Calculated results with some random noise added

α-quartz SiO2 (P3221), B on Si's site next to Hf on Si's site / approximate hybrid DFT (HSE06) / pairing energy (neutral pair from neutral constituents, energy cost of separating the pair) 0.24 eV
BN (F-43m), S on N's site next to a vacancy of N / approximate hybrid DFT (HSE06) (remark: S_N–v_N can rearrange into a lower defect; v_N can rearrange into a lower defect) / pairing energy ((S_N-V_N)²⁺ from S_N⁺ + V_N⁺, energy cost of separating the pair) -0.24 eV
SiGe (F-43m), Hf migration by the interstitial mechanism, ordered zinc-blende, charge +1, unpaired electrons: 3 / approximate DFT (r2SCAN) (remark: If the spin changes on the way, to 1 unpaired electrons, the barrier in r2SCAN could be as low as 1.88 eV; If the spin changes on the way, to 1 unpaired electrons, the barrier in HSE06 could be as low as 1.95 eV) / migration energy (E_m) for three-dimensional transport 2.38 eV
baddeleyite (zirconium(IV) oxide), (Ta_Zr + Cl_O) complex / approximate hybrid DFT (HSE06) / transition level (4+/2+) above E_v 0.47 eV
rutile titanium(IV) oxide, (V_O + F_O) complex / approximate hybrid DFT (HSE06) (remark: sensitive to the host's soft mode) / pairing energy (neutral pair from neutral constituents, energy cost of separating the pair) 0.15 eV
4H-SiC (P63mc), S on C's site next to a vacancy of C / approximate hybrid DFT (HSE06) / pairing energy ((S_C-V_C)⁰ from S_C⁺ + V_C⁻, energy cost of separating the pair) 3.28 eV
hafnon (hafnium(IV) silicate), (Y_Hf + N_O) complex / approximate hybrid DFT (HSE06) / pairing energy ((N_O-Y_Hf)⁻ from N_O⁰ + Y_Hf⁻, energy cost of separating the pair) -0.38 eV
elemental silicon (Si), (Sn_Si + Al_Si) complex / approximate hybrid DFT (HSE06) (remark: Al_Si–Sn_Si(0) may not be converged) / pairing energy (neutral pair from neutral constituents, energy cost of separating the pair) 0.37 eV
monoclinic hafnium(IV) oxide, (Fᵢ + Mg_Hf) complex / approximate hybrid DFT (HSE06) (remark: Mg_Hf–F_i(-1) can rearrange into a lower defect; Mg_Hf–F_i can rearrange into a lower defect) / transition level (−/3−) above E_v 2.54 eV
2H-moly disulfide, (Hᵢ + F_S) complex / approximate hybrid DFT (HSE06) / pairing energy ((F_S-Hᵢ)⁻ from F_S⁰ + Hᵢ⁻, energy cost of separating the pair) 0.95 eV
aluminium nitride (AlN), interstitial Sn (Snᵢ) diffusion, charge state +4 / approximate DFT (r2SCAN) (remark: r2SCAN's barrier changed by -0.40 eV from the smaller supercell to the larger, so it may not be converged in the cell's size; In r2SCAN a form with the displaced host atom further from the guest, or the host further rearranged, lies up to 0.5 eV below the lowest compact form) / E_mig within the (0 0 1) plane 2.99 eV
cubic zinc monosulfide, (Hᵢ + Hᵢ) complex / approximate hybrid DFT (HSE06) / pairing energy (E_F at the CBM, energy cost of separating the pair) 0.21 eV
gallium mononitride (GaN), (Gaᵢ + Fe_Ga) complex / approximate hybrid DFT (HSE06) (remark: Fe_Ga–Ga_i(+3) has rearranged away from the named sites; Fe_Ga–Ga_i(+2) has rearranged away from the named sites) / triple donor level (3+/2+) above E_v -0.02 eV
monoclinic gallium sesquioxide, (S_O + N_O) complex / approximate hybrid DFT (HSE06) (remark: N_O–S_O(+5) may not be converged; the host may rearrange around N_O–S_O(+5); S_O(+4) may not be converged; the host may rearrange around S_O(+4)) / pairing energy ((N_O-S_O)⁵⁺ from N_O⁺ + S_O⁴⁺, energy cost of separating the pair) 0.74 eV
indium gallium zinc oxide (InGaZnO₄) (P2/m), (Li_Zn + F_O) complex, atomically ordered alloy / approximate hybrid DFT (HSE06) / pairing energy ((F_O-Li_Zn)⁺ from F_O⁺ + Li_Zn⁰, energy cost of separating the pair) 0.44 eV
θ-Al2O3 (C2/m), Hf on Al's site next to Hf on Al's site / approximate hybrid DFT (HSE06) / pairing energy (E_F at the VBM, energy cost of separating the pair) -0.29 eV